Predictions of a model fitted to DFT for materials that may not exist.

monoclinic CaCo3O13P3 (space group P21/m); ML-r2SCAN, with HSE06's ε∞; ε(0): 11.9
orthorhombic lanthanum chloride (LaCl3) (space group Cmcm); ML-r2SCAN+rVV10; incompressibility: 33.2 GPa
orthorhombic Ti6Ge5 (010)/cubic CaO (100); ML-r2SCAN+rVV10 with HSE06 band edges (remark: this method failed a lab check); n-type Schottky barrier: 1.61 eV
trigonal CaMg2N2 (0001)/hexagonal perovskite Ba5Nb4O15 (0001) junction; ML-r2SCAN+rVV10 with HSE06 band edges; valence band lineup (CaMg2N2 measured from Ba5Nb4O15): 3.28 eV
trigonal CdClHSe (space group P31m); ML-r2SCAN+rVV10, averaged at 300 K; mean hole effective mass mh*: 1.20 m_e
WSi2 (110)–single-layer ZrNCl interface; ML-r2SCAN+rVV10; work per unit area to rigidly separate the interface: 0.38 J/m^2
triclinic Dy2GeS4TeZr (space group P-1), calculated at 300 K; ML-r2SCAN+rVV10; isotopically pure lattice thermal conductivity: 2.91 W/(m·K)
tetragonal In4Rh3Al intermetallic (space group I4/mmm), (112) surface plane; ML-r²SCAN; adsorption energy E_ads of S at the r2SCAN level: -1.47 eV